Estimated by a model fitted to DFT

Task: estimate the ML-r2SCAN+rVV10 result for P63/mmc AlTi4N3(0001) on Fm-3m PbS(100) (remark: this method failed a lab check: work of separation).
Answer: work of separation W_sep 3.5 J m-2

Task: estimate the ML-r2SCAN+rVV10 result for Pm-3m barium zirconate (110) covered by Fd-3m calcium pyroniobate (110).
Answer: work of separation W_sep 1.16 J m-2